# Surrogate-model predictions for possibly hypothetical materials (not first-principles results)

P6/mmm YB<sub>2</sub> (10-11) on Pca2<sub>1</sub> ZrO<sub>2</sub> (110) was studied in ML-r2SCAN+rVV10 (remark: this method failed a lab check), where its work of interfacial separation equals 2.05 J/m².